Machine-learning estimates, not calculations

formula; functional; remark; work of separation [J m-2]
Fe(110) on Nb2C(0001) (anti-CdI2 structure); estimated r2SCAN+rVV10; this method has passed no lab check, and failed one on pairs that react; 5.06
Pm-3n Mo3Si(110) on I4/mcm Mo5Si3(110); estimated r2SCAN+rVV10; -; 5.18
B2 TbZn(100)/cubic Fe(100) interface; estimated r2SCAN+rVV10; -; 3.24
Sr(111) on SrVO3(110) (cubic perovskite structure); estimated r2SCAN+rVV10; this method has passed no lab check, and failed one on pairs that react; 1.51
hexagonal MnAs(10-10)/rhombohedral Bi4Se3(0001) interface; estimated r2SCAN+rVV10; -; 0.51
body-centered cubic V(110)/B2 HoHg(110) interface; estimated r2SCAN+rVV10; -; 3.03
Pm-3m Cu3Au(110) on Pnma NaMgF3(001); estimated r2SCAN+rVV10; this method failed a lab check: work of separation; 0.74
orthorhombic Pd3Te2(110)/cubic LaH2(111) interface; estimated r2SCAN+rVV10; -; 2.15